Task: estimate the ML-r2SCAN result for a dilute Co solute in Ta (P6₃/mmc).
Answer: heat of solution from its element 0.4 eV